Formula, Space group, Functional, Remark, Magnetization M [Bohr magnetons per atom]
Mn7Si4Ni9Rh2, #194, ML-r²SCAN, -, 1.172
strontium aluminum selenide (Sr7Al2Se9), #149, ML-r2SCAN+rVV10, -, 0.000
strontium mercury oxide (Sr12HgO13), #87, ML-r²SCAN, -, 0.000
Sc2Al12CrCd14Co, C2, ML-r²SCAN, -, 0.001
ZnTiO2, P21/c, ML-r²SCAN, -, 0.000
PrFe4P12, Im-3, ML-r²SCAN, 4f moments left out, 0.023
potassium thallium protactinium iodide (KTlPaI6), #163, ML-r2SCAN+rVV10, -, 0.103
As3LiSi4, #14, ML-r²SCAN, -, 0.000